zirconium lanthanum silicon hafnium oxide glass (Zr0.57La0.24Si0.12Hf0.07O1.88) was studied in ML-r²SCAN+rVV10 (remark: a learned potential made the glass), where its formation energy E_f equals -3.64 eV atom⁻¹. Within ML-r²SCAN+rVV10, tin indium tungsten aluminum oxide glass (Sn0.53In0.21W0.19Al0.07O2.05) (remark: a learned potential made the glass) is found to have a formation energy E_f of -1.94 eV atom⁻¹. aluminum strontium boron oxide glass (Al0.65Sr0.18B0.17O1.41) was studied in ML-r²SCAN+rVV10 (remark: a learned potential made the glass), where its formation energy E_f equals -3.15 eV atom⁻¹. Within ML-r²SCAN+rVV10, titanium bismuth oxide glass (Ti0.84Bi0.16O1.92) (remark: a learned potential made the glass) is found to have a formation energy E_f of -3.04 eV atom⁻¹. Within ML-r²SCAN+rVV10, BAlON glass (33.3 at.% B, 9.4 at.% Al, 43.5 at.% O and 13.7 at.% N) (remark: a learned potential made the glass) is found to have a formation energy E_f of -2.21 eV atom⁻¹. Co-B-Al glass (30 at.% B and 13 at.% Al, balance Co) was studied in ML-DFT (r2SCAN) (remark: a learned potential made the glass), where its formation energy E_f equals -0.10 eV atom⁻¹. Se-Sb-Ge glass (10 at.% Sb and 8 at.% Ge, balance Se) was studied in ML-r²SCAN+rVV10 (remark: a learned potential made the glass), where its formation energy E_f equals -0.03 eV atom⁻¹. Within ML-r²SCAN+rVV10, Se-Sn-Ge-Ga glass (20 at.% Sn, 13 at.% Ge and 6 at.% Ga, balance Se) (remark: a learned potential made the glass) is found to have a formation energy E_f of -0.31 eV atom⁻¹. aluminum titanium tellurium silicon oxide glass (Al0.29Ti0.28Te0.22Si0.21O1.855) was studied in ML-r²SCAN+rVV10 (remark: a learned potential made the glass), where its formation energy E_f equals -2.69 eV atom⁻¹. Within ML-r²SCAN+rVV10, amorphous In35Al30Sn20Mg15 oxide (remark: a learned potential made the glass) is found to have a formation energy E_f of -2.33 eV atom⁻¹. amorphous B62N33C5 at 3.114 g/cm³ was studied in ML-r²SCAN+rVV10 (remark: a learned potential made the glass), where its formation energy E_f equals -0.43 eV atom⁻¹. P-B-Ta glass (17 at.% B and 17 at.% Ta, balance P) was studied in ML-DFT (r2SCAN) (remark: a learned potential made the glass), where its formation energy E_f equals -0.20 eV atom⁻¹. Within ML-r²SCAN+rVV10, boron titanium tantalum aluminum oxide glass (B0.64Ti0.17Ta0.13Al0.06O1.715) (remark: a learned potential made the glass) is found to have a formation energy E_f of -2.76 eV atom⁻¹. Within ML-r²SCAN+rVV10, hafnium silicon aluminum oxide glass (Hf0.49Si0.45Al0.06O1.97) (remark: a learned potential made the glass) is found to have a formation energy E_f of -3.31 eV atom⁻¹. Within ML-DFT (r2SCAN), Mo-Al-Ti-Zr glass (21 at.% Al, 19 at.% Ti and 11 at.% Zr, balance Mo) (remark: a learned potential made the glass) is found to have a formation energy E_f of 0.02 eV atom⁻¹. AlZrHfON glass (26.4 at.% Al, 9.4 at.% Zr, 6.8 at.% Hf, 28.7 at.% O and 28.7 at.% N) was studied in ML-r²SCAN+rVV10 (remark: a learned potential made the glass), where its formation energy E_f equals -2.38 eV atom⁻¹. amorphous Si61C10H18O11 at 2.292 g/cm³ was studied in ML-r²SCAN+rVV10 (remark: a learned potential made the glass), where its formation energy E_f equals -0.27 eV atom⁻¹. silicon aluminum titanium boron oxide glass (Si0.51Al0.22Ti0.16B0.11O1.835) was studied in ML-r²SCAN+rVV10 (remark: a learned potential made the glass), where its formation energy E_f equals -3.00 eV atom⁻¹. Within ML-DFT (r2SCAN), amorphous Fe63Ni18B8Si11 (remark: a learned potential made the glass) is found to have a formation energy E_f of -0.04 eV atom⁻¹. Fe-Co-B glass (23 at.% Co and 18 at.% B, balance Fe) was studied in ML-DFT (r2SCAN) (remark: a learned potential made the glass), where its formation energy E_f equals 0.03 eV atom⁻¹. Te-Sb-Ge glass (17 at.% Sb and 10 at.% Ge, balance Te) was studied in ML-r²SCAN+rVV10 (remark: a learned potential made the glass), where its formation energy E_f equals 0.05 eV atom⁻¹. Co-B-P glass (19 at.% B and 13 at.% P, balance Co) was studied in ML-DFT (r2SCAN) (remark: a learned potential made the glass), where its formation energy E_f equals -0.09 eV atom⁻¹. Within ML-r²SCAN+rVV10, Sb-Te-W-S glass (31 at.% Te, 17 at.% W and 15 at.% S, balance Sb) (remark: a learned potential made the glass) is found to have a formation energy E_f of -0.07 eV atom⁻¹. Within ML-r²SCAN+rVV10, titanium silicon lanthanum oxide glass (Ti0.6Si0.26La0.14O1.93) (remark: a learned potential made the glass) is found to have a formation energy E_f of -3.30 eV atom⁻¹. Within ML-DFT (r2SCAN), Ti-Si-Nb glass (14 at.% Si and 9 at.% Nb, balance Ti) (remark: a learned potential made the glass) is found to have a formation energy E_f of -0.14 eV atom⁻¹. Within ML-r²SCAN+rVV10, HfSiON glass (34.6 at.% Hf, 2.6 at.% Si, 39.6 at.% O and 23.2 at.% N) (remark: a learned potential made the glass) is found to have a formation energy E_f of -2.90 eV atom⁻¹. Within ML-r²SCAN+rVV10, boron phosphorus aluminum lithium oxide glass (B0.46P0.27Al0.16Li0.11O1.66) (remark: a learned potential made the glass) is found to have a formation energy E_f of -2.60 eV atom⁻¹. Within ML-r²SCAN+rVV10, S-As-Sb glass (25 at.% As and 20 at.% Sb, balance S) (remark: a learned potential made the glass) is found to have a formation energy E_f of -0.11 eV atom⁻¹. aluminum yttrium hafnium oxide glass (Al0.42Y0.36Hf0.22O1.61) was studied in ML-r²SCAN+rVV10 (remark: a learned potential made the glass), where its formation energy E_f equals -3.59 eV atom⁻¹. Te-Al-B glass (16 at.% Al and 11 at.% B, balance Te) was studied in ML-r²SCAN+rVV10 (remark: a learned potential made the glass), where its formation energy E_f equals -0.12 eV atom⁻¹. Within ML-r²SCAN+rVV10, zinc gallium niobium oxide glass (Zn0.56Ga0.25Nb0.19O1.41) (remark: a learned potential made the glass) is found to have a formation energy E_f of -2.03 eV atom⁻¹. Ga-Al-O glass (cation ratio Ga:Al = 71:29) was studied in ML-r²SCAN+rVV10 (remark: a learned potential made the glass), where its formation energy E_f equals -2.35 eV atom⁻¹.